Surrogate-model predictions

Task: estimate the surrogate r2SCAN+rVV10 result for trigonal tantalum hemicarbide (01-11)/hexagonal erbium(0001).
Answer: work of separation per unit area 3.21 J m-2

Q: What does surrogate r2SCAN+rVV10 give for cubic lutetium nitride (100)/cubic calcium fluoride (111)?
A: The work of separation per unit area is 0.92 J m-2.

Q: What does surrogate r2SCAN+rVV10 give for tetragonal tin(110)/orthorhombic YGe(111)?
A: The work of separation per unit area is 1.36 J m-2.

Q: What does surrogate r2SCAN+rVV10 give for F-43m InP(111)A on Fm-3m GeTe(111)?
A: The work of separation per unit area is 1.03 J m-2.

Task: estimate the surrogate r2SCAN+rVV10 result for monoclinic Ba2ZnO3(001)/tetragonal zinc aluminum selenide (100).
Answer: work of separation per unit area 0.33 J m-2

Q: What does surrogate r2SCAN+rVV10 give for hexagonal Ti2InN(0001)/cubic zinc selenide (111)B (remark: this method failed a lab check: work of separation)?
A: The work of separation per unit area is 3.1 J m-2.

Q: What does surrogate r2SCAN+rVV10 give for P-6m2 WN(10-10) on Pm-3m Pd3Sn(111)?
A: The work of separation per unit area is 1.45 J m-2.

Q: What does surrogate r2SCAN+rVV10 give for cubic bismuth iridate (111)/hexagonal silicon nitride (0001) (remark: this method failed a lab check: work of separation)?
A: The work of separation per unit area is 3.39 J m-2.

Task: estimate the surrogate r2SCAN+rVV10 result for cubic tantalum(110)/orthorhombic ditungsten carbide (101).
Answer: work of separation per unit area 5.13 J m-2

Task: estimate the surrogate r2SCAN+rVV10 result for the copper(111)/aluminium diboride-structured scandium diboride (10−11) interface (remark: this method has passed no lab check, and failed one on pairs that react).
Answer: interface separation energy 3.08 J m-2

Q: What does surrogate r2SCAN+rVV10 give for orthorhombic iridium monosilicide (101)/cubic gold(111)?
A: The work of separation per unit area is 2.51 J m-2.

Q: What does surrogate r2SCAN+rVV10 give for cubic silver(110)/tetragonal titanium aluminide (001)?
A: The work of separation per unit area is 3.19 J m-2.

Task: estimate the surrogate r2SCAN+rVV10 result for cubic sodium selenide (110)/cubic ruthenium ditelluride (110).
Answer: work of separation per unit area 0.6 J m-2

Q: What does surrogate r2SCAN+rVV10 give for tetragonal ruthenium dioxide (110)/cubic lutetium titanate (100) (remark: this method failed a lab check: work of separation)?
A: The work of separation per unit area is 1.22 J m-2.

Q: What does surrogate r2SCAN+rVV10 give for the cerium(001)/MnP-structured nickel germanide (111) interface (remark: this method has passed no lab check, and failed one on pairs that react)?
A: The interface separation energy is 2.95 J m-2.

Q: What does surrogate r2SCAN+rVV10 give for hexagonal zirconium(0001)/cubic Nb3Au(100)?
A: The work of separation per unit area is 3.95 J m-2.

Task: estimate the surrogate r2SCAN+rVV10 result for orthorhombic zinc silicon nitride (100)/orthorhombic zinc chloride (110).
Answer: work of separation per unit area 1.15 J m-2

Q: What does surrogate r2SCAN+rVV10 give for P-6m2 MoP(0001) on Cmcm LaRh(010)?
A: The work of separation per unit area is 2.79 J m-2.

Task: estimate the surrogate r2SCAN+rVV10 result for rhombohedral bismuth(01-12)/tetragonal TaRu(111).
Answer: work of separation per unit area 2.64 J m-2

Q: What does surrogate r2SCAN+rVV10 give for cubic platinum(100)/orthorhombic calcium sulfate (001) (remark: this method failed a lab check: work of separation)?
A: The work of separation per unit area is 0.47 J m-2.

Task: estimate the surrogate r2SCAN+rVV10 result for tetragonal Ba2Nb5O9(001)/hexagonal molybdenum diselenide (0001) (remark: this method failed a lab check: work of separation).
Answer: work of separation per unit area 0.98 J m-2

Q: What does surrogate r2SCAN+rVV10 give for cubic holmium monosulfide (100)/cubic silicon(111) (remark: this method failed a lab check: work of separation)?
A: The work of separation per unit area is 1.64 J m-2.

Q: What does surrogate r2SCAN+rVV10 give for Pm-3n Mo3Ga(110) on Pna21 BeSiN2(010) (remark: this method failed a lab check: work of separation)?
A: The work of separation per unit area is 2.93 J m-2.

Task: estimate the surrogate r2SCAN+rVV10 result for tungsten(100) (Pm-3n)/silica(100) (I-42d) (remark: this method failed a lab check: work of separation).
Answer: work of separation per unit area 2.82 J m-2

Q: What does surrogate r2SCAN+rVV10 give for tetragonal dimolybdenum nitride (001)/tetragonal zirconium silicate (110) (remark: this method failed a lab check: work of separation)?
A: The work of separation per unit area is 1.48 J m-2.

Task: estimate the surrogate r2SCAN+rVV10 result for Im-3m Mo(100) on Fm-3m NaH(100) (remark: this method failed a lab check: work of separation).
Answer: work of separation per unit area 1.24 J m-2

Q: What does surrogate r2SCAN+rVV10 give for triclinic HZO(001) [baddeleyite (001)]/monoclinic scandium niobate (110)?
A: The work of separation per unit area is 1.64 J m-2.

Q: What does surrogate r2SCAN+rVV10 give for the cerium(111)/titanium disilicide (010) (C49 type) interface (remark: this method has passed no lab check, and failed one on pairs that react)?
A: The interface separation energy is 2.75 J m-2.

Q: What does surrogate r2SCAN+rVV10 give for Fm-3m Co2FeAl(100) on P63/mmc Co(10-10)?
A: The work of separation per unit area is 4.37 J m-2.

Task: estimate the surrogate r2SCAN+rVV10 result for I-4 Cu2ZnSnS4(001) on F-43m GaAs(100).
Answer: work of separation per unit area 2.43 J m-2

Q: What does surrogate r2SCAN+rVV10 give for cubic carbon(100)/cubic indium phosphide (100)?
A: The work of separation per unit area is 3.17 J m-2.

Q: What does surrogate r2SCAN+rVV10 give for cubic HoTl(100)/cubic lithium(100)?
A: The work of separation per unit area is 1.73 J m-2.